ML-r2SCAN+rVV10 predicts that Al1 O3 P1 (R-3) has an estimated direct band gap deformation potential ∂E_g,dir/∂ln V of 0.13 eV.

ML-DD-RSH-CAM predicts that As vacancy in GaAl4As5 (I-4) (remark: further charges may be stable) has a trap depth E_c − E_t (+1/0) of 1.00 eV.

ML-r2SCAN shifted to the HSE06 gap gives Cr1 H6 Li1 Pb1 (F-43m) an absorption coefficient at 589 nm from direct transitions of 0.0 per μm.

ML-r2SCAN+rVV10 with HSE06 band edges gives the thallium antimony telluride (10-14) [R-3m]/Sr₂In₂O₅(100) [Ima2] interface a conduction band offset of the film with respect to the substrate of -0.83 eV.